Formula & Space group & Case & Functional & Result \\
\hline
Cu1 Lu3 O6 & P-1, triclinic & - & ML-r2SCAN+U & bulk modulus 163 GPa \\
Se1 Zn1 & P63mc, hexagonal & V_Zn migration, ion charge: 2, path: the easiest & ML-HSE06 on a learned potential's paths & migration barrier 1.17 eV \\